Y12In5N8 (P-6m2)
functional: ML-r2SCAN
cohesive energy: 5.41 eV/atom

tetragonal InGaP$_2$(112) [zincblende (110)] covered by CsCl-type NdZn(100)
functional: ML-r²SCAN+rVV10
interface dipole: -1.26 eV

monoclinic Al$_2$SrGeO$_6$ (C2/c, no. 15)
functional: ML-r²SCAN + spin-orbit coupling
r2SCAN gap with the coupling: 4.25 eV

monoclinic Cr$_3$LiS$_5$ (C2/m, no. 12), 300 K
functional: ML-r2SCAN
median lifetime (heat carriers): 10.3 ps

monoclinic Bi$_7$Pd$_2$Au$_3$ (P2$_1$/m, no. 11)
functional: ML-r²SCAN+rVV10
elastic constant (C13): 65 GPa

tetragonal AgMg$_2$La$_3$ (P4/mmm, no. 123)
functional: ML-r2SCAN
bulk over shear modulus: 2.08

orthorhombic Ba$_3$SiO (Pnma, no. 62)
functional: ML-r²SCAN+rVV10
Debye temperature of the mean phonon frequency: 248 K

tetragonal Au$_2$CaO$_4$ (I4$_1$/a, no. 88)
functional: ML-r2SCAN
elastic constant (C33): 237 GPa